Compound, Space group, Case, Functional, Remark, Result
Zn(0001) on YTaO4(−111) (M′-fergusonite structure), -, -, ML-r²SCAN+rVV10 with HSE06 band edges, -, n-type SBH 1.5 eV
amorphous 57Nb2O5·43Ta2O5, -, -, ML-r²SCAN+rVV10, a learned potential made the glass, mass density (ρ) 5.5 g/cm^3
AgTlRbCl3, No. 11, -, ML-r²SCAN+rVV10, -, CBM effective mass 0.7 m_e
AlV4O(011) surface, No. 63, -, ML-DFT (r2SCAN), -, surface energy 2.1 J m⁻²
YBa3, No. 187, -, ML-DFT (r2SCAN), -, bulk modulus B 11 GPa
indium(I) chloride(100) surface, No. 221, -, ML-r²SCAN+rVV10, -, VBM depth below vacuum 4.9 eV
GaZn2NaS4(102) surface, No. 121, -, ML-r²SCAN+rVV10, -, surface energy 0.6 J m⁻²
SnMgAg2S4, No. 121, missing Ag atom, ML-r²SCAN with HSE06 band edges, further charges may be stable, charge-state transition level (+1/0) referenced to the VBM 0.0 eV
Nb4N5 on an AlP(001) substrate, -, -, ML-r²SCAN with HSE06 band edges, this method failed a lab check, n-type SBH 0.8 eV
BeIn2GeN4, I-42m, "(001) surface, from the bulk band edges", ML-hybrid DFT (HSE06), -, VBM depth below vacuum 4.9 eV
Pt2WGe, Cmcm, -, ML-DFT (r2SCAN), -, predicted bandgap 0.0 eV
monolayer GaTe on Ru(11-20), -, -, ML-r²SCAN+rVV10 with HSE06 band edges, this method failed a lab check, n-type SBH 0.9 eV
a-As24Se63S13, -, -, ML-r²SCAN with HSE06's shift, a learned potential made the glass; this method failed a lab check, predicted Tauc band gap 1.6 eV
amorphous Ni53Ir42Ca5, -, -, ML-DFT (r2SCAN), a learned potential made the glass, energy of formation from the elements 0.1 eV per atom
IrFeCa5C5(101) surface, No. 12, -, ML-DFT (r2SCAN), -, H adsorption energy (r2SCAN) -0.8 eV
Bi2SrRaFr2(110) surface, No. 26, -, ML-r²SCAN+rVV10, -, VBM depth below vacuum 2.3 eV